According to ML-r2SCAN meta-GGA, Y3Ni20B6 in Fm-3m has an intrinsic resistivity at 300 K of 28.5 μΩ·cm.
According to ML-r²SCAN with HSE06 band edges, a film of TaPt3 on Ge(100) (remark: this method failed a lab check) has an n-SBH of 0.59 eV.
According to ML-r2SCAN meta-GGA, Ba3SrZn2 in R-3 (remark: without LO-TO splitting) has a highest optical phonon frequency at Γ of 125 cm^-1.
According to ML-r2SCAN meta-GGA, Ba2Fe3O3S2 in Pbam has an effective mass of electrons of 8.8 m_e.